Values estimated by a neural network:

With ML-r2SCAN, we obtain for glassy Ta-Cu-P-Ni (37 at.% Cu, 13 at.% P and 12 at.% Ni, balance Ta) (remark: a learned potential made the glass; the modulus is about 15% above a fully relaxed glass's) a modulus of elasticity of 143 GPa.
With ML-r²SCAN+rVV10, we obtain for amorphous Ge20Te21In20Se39 (remark: a learned potential made the glass) a modulus of elasticity of 27.1 GPa.
With ML-r²SCAN+rVV10, we obtain for Ge-Te-Se glass (30 at.% Te and 23 at.% Se, balance Ge) (remark: a learned potential made the glass) a modulus of elasticity of 27.7 GPa.
With ML-r²SCAN+rVV10, we obtain for Ge-Si-Hf-O glass (cation ratio Ge:Si:Hf = 53:42:5) (remark: a learned potential made the glass) a modulus of elasticity of 55 GPa.
Calculations on glassy Ti-Ta-Ni (28 at.% Ta and 6 at.% Ni, balance Ti) with ML-r2SCAN (remark: a learned potential made the glass; the modulus is about 15% above a fully relaxed glass's) yield a modulus of elasticity of 96 GPa.
With ML-r²SCAN+rVV10, we obtain for amorphous Ge27Zn21Se52 (remark: a learned potential made the glass) a modulus of elasticity of 32.3 GPa.
With ML-r²SCAN+rVV10, we obtain for C-Co-B glass (28 at.% Co and 11 at.% B, balance C, 2.548 g/cc) (remark: a learned potential made the glass) a modulus of elasticity of 292 GPa.
With ML-r²SCAN+rVV10, we obtain for tin indium zirconium aluminum oxide glass (Sn<sub>0.58</sub>In<sub>0.24</sub>Zr<sub>0.11</sub>Al<sub>0.07</sub>O<sub>1.845</sub>) (remark: a learned potential made the glass) a modulus of elasticity of 126 GPa.
With ML-r²SCAN+rVV10, we obtain for amorphous Hf86Nb9La5 oxynitride with 21% N (remark: a learned potential made the glass) a modulus of elasticity of 150 GPa.
Calculations on amorphous Zn51Sn43In6 oxide with ML-r²SCAN+rVV10 (remark: a learned potential made the glass) yield a modulus of elasticity of 114 GPa.
With ML-r²SCAN+rVV10, we obtain for Sb-Ge-S-P glass (20 at.% Ge, 13 at.% S and 9 at.% P, balance Sb) (remark: a learned potential made the glass) a modulus of elasticity of 35.4 GPa.
With ML-r²SCAN+rVV10, we obtain for Se-Te-Ge glass (31 at.% Te and 17 at.% Ge, balance Se) (remark: a learned potential made the glass) a modulus of elasticity of 15.5 GPa.
With ML-r²SCAN+rVV10, we obtain for amorphous Hf52Zn48 oxide (remark: a learned potential made the glass) a modulus of elasticity of 121 GPa.
Calculations on glassy Ni-Co-B (41 at.% Co and 14 at.% B, balance Ni) with ML-r2SCAN (remark: a learned potential made the glass; the modulus is about 15% above a fully relaxed glass's) yield a modulus of elasticity of 143 GPa.
With ML-r²SCAN+rVV10, we obtain for SiAlON glass (27.8 at.% Si, 13.1 at.% Al, 27.2 at.% O and 31.9 at.% N) (remark: a learned potential made the glass) a modulus of elasticity of 182 GPa.
Calculations on lanthanum tantalum strontium zirconium oxide glass (La<sub>0.61</sub>Ta<sub>0.17</sub>Sr<sub>0.12</sub>Zr<sub>0.1</sub>O<sub>1.66</sub>) with ML-r²SCAN+rVV10 (remark: a learned potential made the glass) yield a modulus of elasticity of 83 GPa.